Sample: Ti5Zn3Ni8Sb8. Known ML-estimated lattice contribution to the thermal conductivity: 5.2 W/(m K).
Sample: VGeRu2. Known ML-estimated lattice contribution to the thermal conductivity: 14 W/(m K).